A machine-learned model estimated all of the following values to approximate the stated functional; they are not calculations or measurements. Some random noise has been added.

The ML-estimated r2SCAN+rVV10 prediction for the work of adhesion (energy per area to part the interface into relaxed surfaces, leaving the impurity where the energy is lower) of an interface holding S at 1/4 monolayer coverage between beryllium(0001) and magnesium fluoride (101) (remark: this method failed a lab check: a work of adhesion's change between two substrates) is 0.4 J m-2.
With the ML-estimated r²SCAN functional, the relaxed separation work (lower of the values for leaving the impurity on the film or on the substrate) for Al-terminated lithium aluminate (101) covered first with 1.3e15 atoms/cm² of Cl and then with indium(101) (remark: not checked against measurements) works out to 1.0 J m-2.
Density functional theory with ML-estimated r2SCAN+rVV10 puts the impurity-modified work of separation for the silver(111)-on-magnesium aluminate (001) interface carrying Cl at 9.2 atoms per nm² (remark: this method failed a lab check: a work of adhesion's change between two substrates) at 0.5 J m-2.
With exchange and correlation described by ML-estimated r2SCAN+rVV10, the relaxed separation work for gold(111) in contact with Pt-terminated PtCoO₂(0001) across an interface containing 1.3e15 atoms/cm² of Si (remark: this method has passed no lab check, and failed one on pairs that react) is 2.3 J m-2.
With ML-estimated r²SCAN, the work of adhesion (energy per area to part the interface into relaxed surfaces, leaving the impurity where the energy is lower) for an overlayer of magnesium(0001) on baddeleyite-type hafnium oxide (-111) with 9.2 atoms of O per square nanometre at the buried interface (remark: not checked against measurements) is 2.2 J m-2.
The relaxed separation work obtained with ML-estimated r²SCAN for the copper(111)/nickel germanide (011) boundary decorated with O impurities at 2.8e14 cm⁻² (remark: not checked against measurements) is 1.92 J m-2.
The ML-estimated r2SCAN+rVV10 separation energy per unit area (after relaxation, impurity kept on the side that minimizes the energy) for the interface between aluminum(001) and tantalum disilicide (0001) containing C at 5.1 atoms per nm² (remark: this method has passed no lab check, and failed one on pairs that react) is 2.4 J m-2.
